Machine-learning estimates, not calculations

When a complex of yttrium on the carbon site and a silicon vacancy in 4H-SiC is calculated with ML-predicted HSE06, the fixed-charge binding energy for Y_C(-1) + v_Si(-2) → Y_C–v_Si(-3) is 3.84 eV. When the Ge_Al-Ta_Al complex in sapphire (Al2O3) is calculated with ML-estimated HSE06, the energy lowering upon pairing, Ge_Al(+1) + Ta_Al(0) → Ge_Al–Ta_Al(+1) is 1.33 eV. We ran surrogate HSE06 on Y at a Hf site beside substitutional Si on the O sublattice in m-HfO2 (remark: shallow levels aren't counted) and found that its transition level above valence band (0/-1) is 3.2 eV. We ran surrogate HSE06 on a complex of the C_Si substitutional defect and Li on the Si sublattice at nearest-neighbour separation in α-quartz SiO2 and found that its pair binding energy (C_Si(+1) + Li_Si(+1) → C_Si–Li_Si(+2)) is 1.22 eV. We ran ML-estimated HSE06 on a complex of substitutional Ga on the Zr site and the Sn_Zr substitutional defect at nearest-neighbour separation in baddeleyite (ZrO2) (remark: shallow levels aren't counted) and found that its E(0/-1) − E_VBM is 0.8 eV. We ran ML-estimated HSE06 on an extra, interstitial carbon atom paired with an extra, interstitial chromium atom in β-Ga2O3 and found that its binding energy (positive if they attract) (Fermi level at the host's own trapped hole's level) is -2.21 eV. When C substituting O and migrating via a O vacancy with charge 0 in Sc2O3 (Ia-3) (bixbyite) is calculated with surrogate r2SCAN, the kinetic barrier to long-range diffusion is 1.99 eV. When a nearest-neighbor pair of selenium on the oxygen site and a Nb_Sn substitution in rutile SnO2 is calculated with estimated HSE06, the reaction energy gain for Nb_Sn(+1) + Se_O(+4) → Nb_Sn–Se_O(+5) is -0.71 eV. We ran ML-estimated r2SCAN on interstitially diffusing Au with charge +1 in zinc-blende InP and found that its migration enthalpy is 0.63 eV. When the first-neighbour pair formed by the Zn_Zr substitutional defect and a single Si atom replacing Zr in HfZrO4 (Pc) (an ordered alloy) is calculated with ML-estimated HSE06 (remark: shallow levels aren't counted), the +2/+1 level below the conduction band minimum is 5.18 eV. We ran ML-estimated HSE06 on the V_N-Be_i complex in hexagonal GaN and found that its complex binding energy for total charge +1 is 2.68 eV. We ran surrogate HSE06 on Sc substituting for Al next to the Sn-on-Al substitution in wurtzite AlN and found that its binding energy of the pair in charge state +1 is -0.02 eV.